At the ML-r2SCAN with HSE06's shift level, amorphous silicon barium potassium oxide (Ba/(Si+Ba+K) = 0.24, K/(Si+Ba+K) = 0.17) (remark: a learned potential made the glass; this method failed a lab check) shows an estimated optical band gap (Tauc) of 5.91 eV.